Rough figures, taken from calculations and perturbed at random

[approximate HSE06] HfO2 [Pca21], complex of a single Sc atom replacing Hf and the V_O defect at nearest-neighbour separation: (0/-1) level measured from the valence band maximum = 4.03 eV
[approximate HSE06] α-GaN, interstitial F next to interstitial F: (-1/-2) level measured from the valence band maximum = 2.04 eV